# A fitted model's guesses for real and hypothetical materials (not calculations)

(110) Pd3V2S8 surface (Pbam, No. 55) by an ML model of the study of adsorption in HSE06 (starting from r²SCAN+rVV10's structures) => energy of adsorption of CO from the Heyd–Scuseria–Ernzerhof (HSE06) functional -0.45 eV
La6Ca5O8Cl12 (Immm, No. 71) by ML-HSE => estimated energy gap 5.21 eV
Fd-3m C(110) on P42/mnm TiO2(100) by ML-r²SCAN+rVV10 with HSE06 band edges => band offset VBM(C) − VBM(TiO2) 1.35 eV
(001) HfNiTe surface (P4/nmm, No. 129) by ML-r²SCAN+rVV10 => surface energy σ 0.21 J/m^2
AuPb2/H-terminated diamond(110) Schottky contact by ML-r²SCAN with HSE06 band edges (remark: this method failed a lab check) => electron Schottky barrier 4.91 eV
Mg6PtIn (R-3m), (01-12) surface by ML-r²SCAN => surface energy σ 0.82 J/m^2
GaCo3Cr2 (I-42m, No. 121) by ML-GGA-PBEsol => estimated energy gap 0.00 eV
Bi(01-12)/1L-SnSe2 junction by ML-r²SCAN+rVV10 => rigid work of separation 0.41 J/m^2